We used a machine-learned model to estimate what the named method would give for every value below; these are not calculations or measurements. Some random noise has been added.

The ML-r2SCAN+rVV10 work of separation (relaxed separated slabs minus the joined interface, per unit area, with the impurity on its preferred side) for the interface between W(110) and YF3(001) (β-YF3 type) containing a sheet density of 4.6e14 Cr atoms per cm² (remark: this method failed a lab check: a work of adhesion's change between two substrates) is 1.5 J m-2.
Here the relaxed separation work for Sb(0001)/C-terminated W2C(110) (ζ-Fe2N type) with 14.2 atoms/nm² of C between film and substrate (remark: this method has passed no lab check, and failed one on pairs that react) is given by ML-r2SCAN+rVV10 as about 0.7 J m-2.
In the ML-r2SCAN+rVV10 description of Sb(0001) on Hf-terminated HfB2(0001) (aluminium diboride type) with B at a dose of 2.9e14 cm^-2 where the two meet (remark: this method has passed no lab check, and failed one on pairs that react), the relaxed work of separation (cost per unit area of detaching the film, with the impurity on the more favourable face) is 2.2 J m-2.
The ML-DFT-r2SCAN functional places the relaxed film-substrate work of separation for Nb(110)/PtCoO2(01-12) (delafossite type) with H at 0.17 monolayer coverage between film and substrate (remark: not checked against measurements) at 3.37 J m-2.
The ML-r2SCAN+rVV10 prediction for the work of separation of the Sn(100)/Al2O3(100) (β-gallia structure) boundary decorated with 3.1e14 atoms/cm² of O (remark: this method failed a lab check: a work of adhesion's change between two substrates) is about 0.9 J m-2.
Estimated interfacial work of separation for In(101)/Ta-terminated TaB2(0001) (aluminium diboride type) with O at a coverage of 0.38 ML between film and substrate (remark: this method has passed no lab check, and failed one on pairs that react) (ML-r2SCAN+rVV10): 1.8 J m-2.
The ML-DFT-r2SCAN data give the relaxed interfacial work of separation for the Ba(110)/Sc2O3(110) (bixbyite type) boundary decorated with Si at a dose of 1.1e15 cm^-2 (remark: not checked against measurements) as 0.6 J m-2.
For Ca(111) on TiN(110) (rock salt type) with 0.38 ML of B between them (remark: not checked against measurements), the work of adhesion (energy per area to part the interface into relaxed surfaces, leaving the impurity where the energy is lower) expected from ML-DFT-r2SCAN is 2.4 J m-2.
ML-DFT-r2SCAN predicts the relaxed separation work (lower of the values for leaving the impurity on the film or on the substrate) for the TiN(001)/Ti-terminated Ti3AlC2(0001) (312 MAX type) boundary decorated with H at a dose of 6.2e14 cm^-2 (remark: not checked against measurements) to be 1.38 J m-2.
The ML-DFT-r2SCAN number for the separation energy per unit area (after relaxation, impurity kept on the side that minimizes the energy) of the CoAl(110)/MoB2(01-12) (rhombohedral MoB2 type) interface with B at 13.9 atoms per nm² (remark: not checked against measurements) is 3.57 J m-2.
For reference, the ML-DFT-r2SCAN work of adhesion (energy per area to part the interface into relaxed surfaces, leaving the impurity where the energy is lower) for the K(110)/TaN-terminated TaN(10-11) (tungsten carbide structure) interface with 12.9 atoms of F per square nanometre (remark: not checked against measurements) is 0.1 J m-2.
The entry for a film of Cr(110) on Pb-terminated PbTiO3(100) (tetragonal perovskite type) with 1.0e15 H atoms per square centimetre at the interface (remark: this method failed a lab check: a work of adhesion's change between two substrates) records the ML-r2SCAN+rVV10 interfacial work of separation (both surfaces relaxed, impurity retained by the one that binds it more strongly) as 0.8 J m-2.
